Please note that all values here are machine-learned estimates of the indicated method's results, not actual calculations or measurements. Some random noise has been added.

[ML-estimated HSE06] The binding energy (positive if they attract) (between neutral defects) for a v(Hf)-Nᵢ pair in HfZrO₄ (#7, an ordered alloy) is 5.3 eV.
The relaxed work of separation (cost per unit area of detaching the film, with the impurity on the more favourable face) obtained with ML-estimated r2SCAN for K(110) bonded to Ta-terminated tungsten carbide-structured TaN(0001) with 12.6 atoms/nm² of Cl in between (remark: not checked against measurements) is 0.2 J/m².
The ML-estimated r2SCAN value of the work of separation (relaxed separated slabs minus the joined interface, per unit area, with the impurity on its preferred side) for the Au(111)/TiN(110) boundary decorated with 5.9 atoms/nm² of Cr (remark: not checked against measurements) is 2.9 J/m².
Within ML-estimated HSE06, the pairing energy (isolated defects minus complex) for neutral defects for a S(N)-Au(i) pair in c-BN comes to 3.6 eV.
For Sb on O's site next to interstitial B in rutile GeO2 (P42/mnm), we find the ML-estimated HSE06 pairing energy (neutral defects, positive means attraction) to be 0.2 eV.
For the segregation energy (energy change on moving the dopant from inside the semiconductor to its most stable interface site) of one Hf atom in an interstitial position sitting between the La film and the Si(111) surface (remark: an idealized interface), ML-estimated r2SCAN yields about -1.3 eV.
In this work, the complex binding energy for neutral pair from neutral constituents (positive if bound) for the As–Ga complex (AsO–GaTi) in anatase TiO2 at the ML-estimated HSE06 level is 1.09 eV.
We report the ML-estimated r2SCAN energy of segregation (dopant at the optimal interface site minus dopant in the semiconductor) for the Co interstitial at the junction of Mo3Si and Si(111) (remark: an idealized interface) as -1.5 eV.
Density functional theory with ML-estimated HSE06 puts the binding energy (isolated defects minus complex) for neutral defects for interstitial Mn paired with interstitial Sc (Mn_{i}–Sc_{i}) in zinc-blende SiGe (ordered alloy structure) at 1.0 eV.
Modelling the vacancy-dopant cluster Se3SV in Si (silicon) with ML-estimated HSE06, one finds that the vacancy-dopant cluster binding energy (amount by which the neutral cluster lies below all its isolated neutral parts) is about 10.8 eV.
In the ML-estimated HSE06 description of the dopant-decorated vacancy Be3V in diamond-cubic Ge (Fd-3m, #227) after capturing an interstitial Ag atom, the interstitial binding energy (relative to the existing neutral cluster and a distant neutral interstitial, positive if bound) is about 3.7 eV.
Within ML-estimated r2SCAN, the interfacial work of separation for Sn(100)/rock salt-structured TaN(110) with 4.9 atoms/nm² of Cl between film and substrate (remark: not checked against measurements) comes to about 0.12 J/m².
The ML-estimated HSE06 data give the pairing energy (energy cost of separating the pair) for neutral pair from neutral constituents for S on Te's site next to interstitial O in zinc-blende CdTe (F-43m) as about 0.2 eV.
What does ML-estimated r2SCAN+rVV10 give for the work of separation (relaxed, with the impurity staying on whichever surface gives the lower energy) of the NiAl(110)/HfN(001) junction incorporating 13.1 B atoms per square nanometre (remark: this method has passed no lab check, and failed one on pairs that react)? about 3.2 J/m².
